Estimates, from a fitted model

Columns: ML-estimated thermal conductivity λ [W/(cm K)]; ML-estimated mean atomic volume [Å³ per atom]; ML-estimated Debye temperature [kelvin]; ML-estimated incompressibility [gigapascals]; ML-estimated formation enthalpy [eV/atom]
Er2HgO4 is 0.027 14.53 276 127 -2.96
Zr2AgS6 (Immm, #71) is 0.028 21.1 261 55 -1.25
chalcopyrite SnCdSb2 is 0.035 33.9 196 47.8 -0.05
ordered Cs0.5Rb1.5Te is 0.010 50.2 110 11.7 -1.21
CaAs8 (P-1, #2) is 0.019 23.7 246 36.3 -0.27
Sc4Ge3 is 0.027 19.91 391 92 -0.95
Sm6MgH2C2O15 is 0.014 12.35 395 114 -3.02
KAlSe2 is 0.016 28.3 191 21.9 -1.35
Cd0.28Hg0.72Se is 0.010 28.4 155 53 -0.35
Ir2In3GdCa4O14 is 0.021 12.59 391 157 -2.36
C5.98Si0.02H6 is 0.056 9.94 254 5.7 0.07
Lu2MgO4 is 0.045 12.90 420 144 -3.62
PRuPt is 0.39 14.19 332 251 -0.54
Yb3Ga5O12 is 0.059 11.39 507 179 -2.86
Bi2Mo2Rb4O11 is 0.011 18.60 216 30.3 -1.92
Ca4TeC2O11 is 0.016 12.27 454 88 -2.48